Machine-learning estimates

- (211)-oriented Li8TiO6 surface (I-4): ML-DFT-r2SCAN γ_surf 0.90 J m-2